Estimates from a network trained on simulations (not simulated directly):

an ML model of the study of adsorption in HSE06 (starting from r²SCAN+rVV10's structures) run on Al2In4Sn3Ge6S27 (P1), (2-10) surface finished: energy of adsorption of CO from the Heyd–Scuseria–Ernzerhof (HSE06) functional = -0.46 eV
an ML model of the study of adsorption in HSE06+D4 (starting from r²SCAN's structures) run on Pt2Ir6B8I(001) (C2/m, monoclinic) finished: E_ads(S) from HSE06+D4 = -0.66 eV